# Neural-network predictions for real and hypothetical materials (not simulated directly)

Crystal & Space group & System & Functional & Remark & Ionization energy [eV] \\
\hline
(201)-oriented orthorhombic CoO₃Y surface & - & from the bulk band edges & ML-r²SCAN & - & 6.10 \\
(100)-oriented Be₆C₇Si₂ surface & I4/mmm & from the bulk band edges & ML-HSE06 & - & 4.83 \\
(01-12)-oriented CuI₂O₁₀SbSr₃W₂ surface & P-3 & from the bulk band edges & ML-r²SCAN & - & 4.42 \\
(310)-oriented BaGd₂NiO₅ surface & P4₂/n & from the bulk band edges & ML-HSE06 & - & 5.37 \\
Nd2SeS2 & P-3m1 & (01-11) surface, from the bulk band edges & ML-HSE06 & 4f levels left out & 5.92 \\
(10-12)-oriented F₆MgMnPd surface & P-31c & from the bulk band edges & ML-r²SCAN+U & - & 7.03 \\
(010)-oriented F₈RuSr₂ surface & C2/m & from the bulk band edges & ML-HSE06 & - & 7.73 \\
(001)-oriented C₃H₈CoN₂O₆ surface & P2₁2₁2₁ & from the bulk band edges & ML-r²SCAN+U & - & 6.05 \\
(110)-oriented O₅Si₂Sr surface & C2/c & from the bulk band edges & ML-r²SCAN & - & 7.70 \\
Be2MgO3 & Pmmn & (001) surface, from the bulk band edges & ML-HSE06 & - & 7.18 \\
(101)-oriented Li₄O₄Pb surface & P2₁/c & from the bulk band edges & ML-HSE06 & - & 6.58 \\
(100)-oriented AgCu₂TaTe₄ surface & P-42m & from the bulk band edges & ML-r²SCAN+rVV10 & - & 4.43 \\
(10-11)-oriented BaCa₂N₂ surface & P-3m1 & from the bulk band edges & ML-r²SCAN+rVV10 & - & 2.19 \\
(010)-oriented Se₄SiSr₂ surface & Ama2 & from the bulk band edges & ML-r²SCAN+rVV10 & - & 4.59 \\
(001)-oriented AuGa₂Ge₇Ir₈Ta₉ surface & I-4m2 & from the bulk band edges & ML-HSE06 & - & 5.10 \\
(001)-oriented K₂O₇Se₂ surface & P1 & from the bulk band edges & ML-r²SCAN & - & 7.40 \\
(01-15)-oriented PuRbSSe surface & R3m & from the bulk band edges & ML-HSE06 & - & 4.13 \\
(110)-oriented LiSe₂Si surface & P2/m & from the bulk band edges & ML-HSE06 & - & 5.68 \\
SrB2O4 & Aea2 & (100) surface, from the bulk band edges & ML-r²SCAN & - & 6.36 \\
(102)-oriented Mg₂P₄Sn surface & Pnma & from the bulk band edges & ML-r²SCAN+rVV10 & - & 4.99 \\
(100)-oriented LaP₅ surface & P2₁/m & from the bulk band edges & ML-r²SCAN & - & 4.01 \\
(010)-oriented PRhS surface & Pca2₁ & from the bulk band edges & ML-HSE06 & - & 6.35 \\
Mn2CrMoO6 & C2/c & (110) surface, from the bulk band edges & ML-r²SCAN+U & - & 5.12 \\
(101)-oriented Dy₂Mo₃O₁₂ surface & P-42₁m & from the bulk band edges & ML-HSE06 & 4f levels left out & 8.68 \\
(2-1-12)-oriented MgO₆PdU surface & P312 & from the bulk band edges & ML-r²SCAN & - & 7.38 \\
(021)-oriented F₆Rb₅Tl surface & C2/m & from the bulk band edges & ML-r²SCAN+rVV10 & - & 5.21 \\
(010)-oriented Bi₂Ni₂O₅ surface & P2₁2₁2 & from the bulk band edges & ML-HSE06 & - & 5.58 \\
(110)-oriented CsF₃Mg surface & Pm-3m & from the bulk band edges & ML-HSE06 & - & 9.66 \\
Sb6SnO10 & R-3m & (0001) surface, from the bulk band edges & ML-HSE06 & - & 5.62 \\
(10-1)-oriented AgNiO₈S₂ surface & P-1 & from the bulk band edges & ML-r²SCAN & - & 7.80 \\
(100)-oriented Cr₃O₁₆P₄Sb surface & Pm & from the bulk band edges & ML-HSE06 & - & 7.68 \\
CaCeAgSe3 & P21/m & (10-1) surface, from the bulk band edges & ML-r²SCAN+rVV10 & - & 3.51 \\